Estimates for ideal, clean interfaces

ML-predicted r2SCAN+rVV10 gives cubic carbon (100) covered by SrMg (110) (remark: this method failed a lab check: work of separation) an ideal work of separation (W_sep) of 3.2 J m-2.